According to an ML model of a learned potential, amorphous aluminum tantalum silicon oxide (Ta/(Al+Ta+Si) = 0.37, Si/(Al+Ta+Si) = 0.25) has a density of 4.4 g/cm³.
According to an ML model of a learned potential, amorphous SiTiMgON (20.8 at.% Si, 11.8 at.% Ti, 6.7 at.% Mg, 38.2 at.% O and 22.5 at.% N) has a density of 3.2 g/cm³.